Properties predicted by machine learning for known or invented materials (not simulated directly):

IrNiGe (R3m); ML-r2SCAN, from the Fermi surface; mean plasma frequency: 5.20 eV
Ca5CuGa2 (I4/mcm); ML-r²SCAN; plasma frequency: 2.44 eV
V2Sn3Y3 (Immm); ML-r²SCAN; plasma frequency: 1.84 eV
Ca9Hf16In3As6N5 (Pmmn); ML-r²SCAN; plasma frequency: 2.28 eV